# A fitted model's guesses for possibly hypothetical materials (not first-principles results)

We ran ML-r²SCAN+rVV10 on N$_6$Cl$_4$BF$_3$O$_2$ (P$\bar{1}$) and found that its formation energy is -0.47 eV per atom. When Nb$_2$CrCu$_4$Se$_6$ (P$\bar{6}$) is calculated with ML-HSE06, the estimated band gap is 0.00 eV. When Ba$_6$AlGa$_2$O$_{12}$ (C2/m) (at 300 kelvin) is calculated with ML-r2SCAN, the isotopically pure lattice thermal conductivity is 1.78 W/(m K). We ran ML-r²SCAN+rVV10 on the TaIr$_3$(100)/hexagonal MoTe$_2$(0001) interface (remark: this method failed a lab check) and found that its work of separation is 1.72 J/m². When a Mg$_\text{Cu}$ center in CuCaVO$_4$ (Cmcm) (at the defect's most favorable μ limit) is calculated with ML-r²SCAN with HSE06 band edges (remark: further charges may be stable), the formation energy with Fermi level in mid gap is 1.09 eV. We ran ML-r2SCAN on amorphous Ti24S65Te11 (remark: a learned potential made the glass) and found that its static dielectric constant is 19.6. We ran ML-r2SCAN on MgAgB$_5$S$_9$ (P$\bar{1}$) and found that its shear modulus is 21.3 GPa. When K$_2$PbI$_2$F$_2$ (I4/mmm) is calculated with ML-HSE06, the estimated band gap is 3.74 eV. When Pd$_5$Ga$_6$ (Immm) is calculated with ML-r2SCAN, the shear modulus is 41.1 GPa. When BaIn2Sb2 (P63/mmc) is calculated with ML-GW (G₀W₀@r²SCAN), the estimated band gap is 0.33 eV. When monolayer BiOBr on NiTe2 is calculated with ML-r²SCAN+rVV10 with HSE06 band edges (remark: this method failed a lab check), the electron barrier is -0.15 eV. We ran ML-r²SCAN+rVV10 on the Ni$_3$Ge(100)/Sb$_2$Te$_3$(0001) interface (remark: this method failed a lab check) and found that its work of separation is 2.23 J/m². We ran ML-r2SCAN on a ScCu/AlP(110) Schottky contact and found that its interface energy is -0.57 J/m². When CaZrV (P4/nmm) is calculated with ML-r2SCAN, the estimated band gap is 0.00 eV. When a GdB$_6$/GaP(110) Schottky contact is calculated with ML-r2SCAN, the interface energy is 1.01 J/m². We ran ML-r2SCAN on HfGe2 on ZnO(10-10) and found that its interface energy is -1.99 J/m². We ran ML-r²SCAN+rVV10 with HSE06 band edges on Be(0001) on YTaO4(010) (M′-fergusonite structure) and found that its electron barrier is 1.22 eV. When Ga3In5S12 (P21/m) is calculated with ML-r2SCAN, the bulk modulus is 44.5 GPa. When Fr$_3$K$_3$MnCoBr$_{10}$ (Pnma) is calculated with ML-r²SCAN+U+rVV10, the hole mass is 7.9 m_e. When a neutral P vacancy in CsP2AtO8 (C2/m) (P-rich) is calculated with ML-r2SCAN, the formation energy is 10.83 eV. We ran ML-r²SCAN+rVV10 on amorphous 54.2TiO$_2$·20.5La$_2$O$_3$·25.3ZrO$_2$ (remark: a learned potential made the glass) and found that its density is 5.19 g/cm³. We ran ML-r2SCAN on the (211) surface of MnCo4Al5 (P4/m) and found that its work function is 4.56 eV. When the (0 0 1) facet of Cr$_2$ZnGe (Cmcm) is calculated with ML-r²SCAN+rVV10, the work function is 4.48 eV. When Y$_3$TaO$_7$ (Pmc2$_1$) is calculated with ML-HSE06, the estimated band gap is 5.05 eV.